Approximate values: calculated results with some random noise added.

Evaluating the hole barrier from the lower sheet into the upper for Mo0.25W0.75S2 on WTe2 (remark: this method failed a lab check: barrier for holes) with approximate r²SCAN+rVV10 with HSE06 band edges gives about 0.8 eV.
Result for the 2D heterostructure YOI/SnO (remark: this method failed a lab check: barrier for holes), approximate r²SCAN+rVV10 with HSE06 band edges level, hole barrier from the lower sheet into the upper: 0.80 eV.
Density functional theory with approximate r²SCAN+rVV10 with HSE06 band edges puts the hole barrier from the lower sheet into the upper for the 2D heterostructure Mg(OH)2/ZrSSe (remark: unreliable, as it has next to no gap; this method failed a lab check: barrier for holes) at -0.27 eV.
The hole barrier from the lower sheet into the upper for the 2D heterostructure MoxW1−xS2 (x = 0.5)/WTe2 (remark: this method failed a lab check: barrier for holes), according to approximate r²SCAN+rVV10 with HSE06 band edges, is 1.40 eV.
The hole barrier from the lower sheet into the upper for the 2D heterostructure SnS2/CdPSe3 (remark: this method failed a lab check: barrier for holes), according to approximate r²SCAN+rVV10 with HSE06 band edges, is 0.9 eV.
As for the 2D heterostructure WTe2/MoxW1−xSe2 (x = 0.75) (remark: this method failed a lab check: barrier for holes), the hole barrier from the lower sheet into the upper with approximate r²SCAN+rVV10 with HSE06 band edges comes out at -0.59 eV.
The approximate r²SCAN+rVV10 with HSE06 band edges value of the hole barrier from the lower sheet into the upper for the 2D heterostructure InSe/GeH (remark: this method failed a lab check: barrier for holes) is about 1.46 eV.
The approximate r²SCAN+rVV10 with HSE06 band edges number for the hole barrier from the lower sheet into the upper of the 2D heterostructure arsenene/PtO2 (remark: this method failed a lab check: barrier for holes) is about -2.47 eV.
